Crystal & Space group & Theory & Estimated VBM–CBM gap [eV] \\
\hline
La2Zn2Co3Ni7Bi12Pd2 & P-3m1 & ML-r²SCAN+rVV10 & 0.0 \\